Within ML-r²SCAN, of the electrons alone, at long wavelengths, potassium lutetium tetrafluoride (space group P4/nbm) is found to have a birefringence of 0.022. Within ML-r2SCAN meta-GGA, Na9LuHg12O18 (space group P-1) is found to have a birefringence of 0.273. LiMgTaO4 (space group P4_122) was studied in ML-HSE06 hybrid DFT, where its birefringence equals 0.028. EuB12H12 (space group P31c) was studied in ML-HSE06 hybrid DFT, where its birefringence equals 0.013. Co3(C4O4)2(OH)2 (space group C2/m) was studied in ML-HSE06 hybrid DFT, where its birefringence equals 0.210. Within ML-r²SCAN and HSE06, Sr2LaCu2AlO7 (space group Ima2) is found to have a birefringence of 0.166. Within ML-HSE06 hybrid DFT, MgSm2CrO6 (space group P-1) is found to have a birefringence of 0.108. Within ML-r²SCAN+rVV10 and HSE06, RbFeAs (space group P4/nmm) is found to have a birefringence of 1.113. Within ML-HSE06 hybrid DFT, CH3Cl3S (space group P2_1/c) is found to have a birefringence of 0.134. Ag2PbSiS4 (space group Pmn2_1) was studied in ML-r2SCAN meta-GGA, where its birefringence equals 0.188. Within ML-HSE06 hybrid DFT, Ga2(CH2)3 (space group Cm) is found to have a birefringence of 0.127. SnAs2Se3S3 (space group R3) was studied in ML-HSE06 hybrid DFT, where its birefringence equals 0.476. Within ML-r²SCAN+U and PBEsol+U, Ba3FeMoO7 (space group I4mm) is found to have a birefringence of 0.111. Within ML-HSE06 hybrid DFT, Ba5CaMnCd4O11 (space group C2/m) is found to have a birefringence of 0.045. BaAl4Se7 (space group C2/c) was studied in ML-r2SCAN meta-GGA, where its birefringence equals 0.064. LiO3 (space group Imm2) was studied in ML-r2SCAN meta-GGA, where its birefringence equals 0.550. Within ML-r2SCAN meta-GGA, Ga2Al2Sb2O9 (space group Pbam) is found to have a birefringence of 0.060. Mg3AgBiO6 (space group R-3c) was studied in ML-r2SCAN meta-GGA, where its birefringence equals 0.086. MgTiN2 (space group I-42d) was studied in ML-r2SCAN meta-GGA, where its birefringence equals 0.070. Within ML-PBEsol+U, of the electrons alone, at long wavelengths, Rb2Ba2FeSb3O12 (space group R3m) is found to have a birefringence of 0.033. Ba2CrNbO6 (space group I-4m2) was studied in ML-PBEsol+U, on the structure from r²SCAN, of the electrons alone, at long wavelengths, where its birefringence equals 0.022. C10H20N2O3 (space group P1) was studied in ML-HSE06 hybrid DFT, where its birefringence equals 0.071. Within ML-HSE06 hybrid DFT, CaVSiO4F (space group P1) is found to have a birefringence of 0.089. BaCdF4 (space group Cmc2_1) was studied in ML-PBEsol+U, where its birefringence equals 0.025.